Surrogate-model predictions

ML-DFT-HSE06 predicts that Nb on Hf's site next to Si on Hf's site in HfO2 (space group Pca21) has a pairing energy ((Nb_Hf-Si_Hf) (q = +1) formed from Nb_Hf (q = +1) + Si_Hf (q = 0), positive if bound) of 0.43 eV.